Please note that all values here are machine-learned estimates of the indicated method's results, not actual calculations or measurements. Some random noise has been added.

According to ML-estimated HSE06 hybrid DFT, the overall cluster binding energy (all species neutral, positive when more stable than the fully separated parts) for a vacancy whose nearest neighbours include one Zn and two P in diamond cubic Si equals about 5.5 eV.
Property: stepwise interstitial binding energy; system: Al at an interstitial site added to the Bi3V cluster in diamond cubic Si (Fd-3m) (remark: all defects neutral); ML-estimated HSE06 hybrid DFT value: about 2.7 eV.
The ML-estimated HSE06 hybrid DFT number for the E<sub>b</sub> (energy cost of separating the pair) for neutral defects of Hf on Si's site next to interstitial Pt in zinc-blende SiGe (F-43m, an ordered alloy) is about 1.9 eV.
ML-estimated HSE06 hybrid DFT predicts the complex binding energy (neutral defects, energy released on pairing) for a nearest-neighbor Zr<sub>Si</sub>–Cd<sub>Si</sub> pair in zinc-blende Si<sub>0.5</sub>Ge<sub>0.5</sub> (alloy in an ordered configuration) to be about 0.7 eV.
Here the binding energy (positive if they attract) (between neutral defects) for the (Ag_Si–Ge_Si) defect complex in Si is given by ML-estimated HSE06 hybrid DFT as -0.09 eV.
The value we adopt for the ML-estimated HSE06 hybrid DFT binding energy (positive if they attract) (between neutral defects) of a F interstitial adjacent to a substitutional Br impurity at the Si site (Fᵢ–Br_Si) in zinc blende Si₀.₅Ge₀.₅ (chemically ordered alloy) is 2.11 eV.
